Surrogate-model predictions

Compound	Theory	Remark	Result
ZrN (100) [Fm-3m]/Ag (100) [Fm-3m] interface	ML-predicted r2SCAN+rVV10	-	ideal work of separation (W_sep) 1.65 J m-2
NbGa₃ (001) [I4/mmm]/LiPb (01-12) [R-3m] interface	ML-predicted r2SCAN+rVV10	-	ideal work of separation (W_sep) 1.56 J m-2
ZrTe (11-20) [P-6m2]/Zr₂InN (10-10) [P6₃/mmc] interface	ML-predicted r2SCAN+rVV10	-	ideal work of separation (W_sep) 1.29 J m-2
Sn (100) [I4₁/amd]/RhSi (100) [P2₁3] interface	ML-predicted r2SCAN+rVV10	-	ideal work of separation (W_sep) 1.54 J m-2
I4/mcm V5Si3(110) on P42/mnm MoO2(100)	ML-predicted r2SCAN+rVV10	-	ideal work of separation (W_sep) 3.46 J m-2
Pm-3n Nb3Sn(110) on Fm-3m K2Se(110)	ML-predicted r2SCAN+rVV10	this method failed a lab check: work of separation	ideal work of separation (W_sep) 1.28 J m-2
SrTl (110) [Pm-3m]/BaTiO₃ (010) [Amm2] interface	ML-predicted r2SCAN+rVV10	this method failed a lab check: work of separation	ideal work of separation (W_sep) 1.68 J m-2
Cr₅B₃ (001) [I4/mcm]/Sr₂Sn (001) [Pnma] interface	ML-predicted r2SCAN+rVV10	this method failed a lab check: work of separation	ideal work of separation (W_sep) 2.11 J m-2
F-43m ErNiSb(110) on P63/mmc BN(0001)	ML-predicted r2SCAN+rVV10	-	ideal work of separation (W_sep) 0.43 J m-2
P4/mmm TiAl(101) on P6222 NbSi2(0001)	ML-predicted r2SCAN+rVV10	-	ideal work of separation (W_sep) 4.15 J m-2
Pd (111) on SrO (110)	ML-predicted r2SCAN+rVV10	this method failed a lab check: a work of adhesion's change between two substrates	separation work 1.57 J m-2
ScRh₃ (110) [Pm-3m]/CoGe₂ (111) [Cmce] interface	ML-predicted r2SCAN+rVV10	-	ideal work of separation (W_sep) 3.86 J m-2
Ti₆O (10-10) [P-31c]/ErMg (100) [Pm-3m] interface	ML-predicted r2SCAN+rVV10	-	ideal work of separation (W_sep) 2.78 J m-2
HfRu (100) [Pm-3m]/HfZrO₄ (001) [P2₁] [ferroelectric hafnia (100)] interface	ML-predicted r2SCAN+rVV10	this method failed a lab check: work of separation	ideal work of separation (W_sep) 2.83 J m-2
SrO₂ (001) [I4/mmm]/ZnS (100) [F-43m] interface	ML-predicted r2SCAN+rVV10	-	ideal work of separation (W_sep) 0.48 J m-2
Pt₃Ge (101) [I4/mcm]/Al (110) [Fm-3m] interface	ML-predicted r2SCAN+rVV10	-	ideal work of separation (W_sep) 3.53 J m-2
Pd₃Te₂ (010) [Cmcm]/Cr₃C (010) [Pnma] interface	ML-predicted r2SCAN+rVV10	-	ideal work of separation (W_sep) 3.64 J m-2
Ru (0001) on WB (110)	ML-predicted r2SCAN+rVV10	this method has passed no lab check, and failed one on pairs that react	separation work 4.72 J m-2
PtSb (10-11) [P6₃/mmc]/KTaO₃ (110) [Pm-3m] interface	ML-predicted r2SCAN+rVV10	this method failed a lab check: work of separation	ideal work of separation (W_sep) 0.74 J m-2
CoGe₂ (201) [Cmce]/W (110) [Im-3m] interface	ML-predicted r2SCAN+rVV10	-	ideal work of separation (W_sep) 4.14 J m-2
WSi₂ (101) [I4/mmm]/BaMoO₃ (110) [Pm-3m] interface	ML-predicted r2SCAN+rVV10	-	ideal work of separation (W_sep) 1.84 J m-2
ZrSe₃ (001) [P2₁/m]/NdAlO₃ (10-14) [R-3c] interface	ML-predicted r2SCAN+rVV10	-	ideal work of separation (W_sep) 0.54 J m-2
MoSi₂ (101) [I4/mmm]/AgInSe₂ (110) [I-42d] interface	ML-predicted r2SCAN+rVV10	this method failed a lab check: work of separation	ideal work of separation (W_sep) 1.36 J m-2
C (0001) [P6₃/mmc]/Y₅Si₃ (0001) [P6₃/mcm] interface	ML-predicted r2SCAN+rVV10	-	ideal work of separation (W_sep) 0.99 J m-2
Fe₃Al₂Si₄ (010) [Cmcm]/WC (10-11) [P-6m2] interface	ML-predicted r2SCAN+rVV10	-	ideal work of separation (W_sep) 4.33 J m-2
Cu₃Al (100) [Pmmn]/MgCN₂ (01-12) [R-3m] interface	ML-predicted r2SCAN+rVV10	this method failed a lab check: work of separation	ideal work of separation (W_sep) 0.53 J m-2
CuAu (101) on CaTiO₃ (100)	ML-predicted r2SCAN+rVV10	this method failed a lab check: a work of adhesion's change between two substrates	separation work 0.72 J m-2
CaAgP (10-10) [P-62m]/MgCl₂ (0001) [P-3m1] interface	ML-predicted r2SCAN+rVV10	-	ideal work of separation (W_sep) 0.33 J m-2
YH₂ (111) [Fm-3m]/TmIn₃ (110) [Pm-3m] interface	ML-predicted r2SCAN+rVV10	-	ideal work of separation (W_sep) 1.48 J m-2
Fm-3m Fe3Al(110) on R-3m Sr2NBr(10-14)	ML-predicted r2SCAN+rVV10	this method failed a lab check: work of separation	ideal work of separation (W_sep) 1.57 J m-2
Ni₃C (01-12) [R-3c]/BaMg₂Sb₂ (10-11) [P-3m1] interface	ML-predicted r2SCAN+rVV10	this method failed a lab check: work of separation	ideal work of separation (W_sep) 2.25 J m-2
NbB₂ (10-11) [P6/mmm]/TaRu (101) [P4/mmm] interface	ML-predicted r2SCAN+rVV10	-	ideal work of separation (W_sep) 4.27 J m-2